compound	symmetry	theory	imaginary part of the interband dielectric function at 1 eV
HfIr2Ge2	P4/nmm, tetragonal	ML-r²SCAN	23.7